ML estimates for materials that may not exist.

We ran ML-r2SCAN+U on the (210) surface plane of Sr₇MnNi₇F₃₀ (P4₂/mbc) and found that its surface energy is 0.71 J/m². When glassy Si₀.₆₆Y₀.₃₄O₁.₂₈₆N₀.₃₆₃ is calculated with ML-r2SCAN (remark: a learned potential made the glass), the predicted gap with tail states is 3.77 eV. When Nb on Mo's site in Sr3MoN4 (Pmn21) (in the growth that favours it most) is calculated with ML-r2SCAN with HSE06 band edges (remark: further charges may be stable), the formation energy with Fermi level in mid gap is 1.00 eV. When an Al dopant on a Zr site (AlZr) in ZrTiO₄ (P2/c) is calculated with ML-HSE06 (remark: further charges may be stable), the transition level above valence band (+1/0) is 0.73 eV.